This document contains no calculations or measurements, only machine-learned estimates of what each named method would give. Some random noise has been added.

Our ML-r2SCAN estimate of the interfacial segregation energy for Sn occupying one Si site where Sr5Ge3 meets Si(110) (remark: an idealized interface) is -1.28 eV.
For the dopant segregation energy (positive if the dopant prefers the semiconductor interior to every interface site) for the GdSi2/Si(001) heterointerface hosting the In-on-Si substitution (remark: an idealized interface), the ML-r2SCAN value is -1.86 eV.
For the segregation energy (final minus initial energy as the dopant leaves the semiconductor interior for the best interface site) for an interstitial H atom at the junction of La and Si(001) (remark: an idealized interface), the ML-r2SCAN value is -1.80 eV.
For the Hf3Ge2/Si(001) interface with vanadium at an interstitial site (remark: an idealized interface), the solute segregation energy (energy with the dopant at its preferred interface site less that with it in the semiconductor) at the ML-r2SCAN level of theory is about -2.39 eV.
If you need the segregation energy (dopant energy at the best interface site minus that inside the semiconductor) for Mn at an interstitial site at the junction of GdSi2 and Ge(111) (remark: an idealized interface), ML-r2SCAN gives -3.34 eV.
Using ML-r2SCAN, we find that the segregation energy (energy change on moving the dopant from inside the semiconductor to its most stable interface site) for Ru at an interstitial site at the buried interface of amorphous Lu2O3-covered Ge(001) (remark: an idealized interface; a learned potential made the glass) is -0.3 eV.
Estimated dopant segregation energy (positive if the dopant prefers the semiconductor interior to every interface site) for an extra Zr atom between lattice sites at the interface that Si(111) forms with Er5Si3 (remark: an idealized interface) (ML-r2SCAN): -2.6 eV.
System: substitutional P at the interface between Sc3Si5 and Ge(001) (remark: an idealized interface); functional: ML-r2SCAN; segregation energy: about -1.54 eV.
Entry for an interface between TiPt8 and Si(110) containing a single In atom replacing Si (remark: an idealized interface): ML-r2SCAN segregation energy (dopant energy at the best interface site minus that inside the semiconductor) = -1.28 eV.
ML-r2SCAN predicts the best-site segregation energy for the Na interstitial at the buried interface of TiAl3-covered Si(111) (remark: an idealized interface) to be -2.37 eV.
In ML-r2SCAN, the segregation energy associated with Al at a site normally held by Si at the interface of Gd3Si5 on SiGe(001) (remark: an idealized interface) is -0.8 eV.
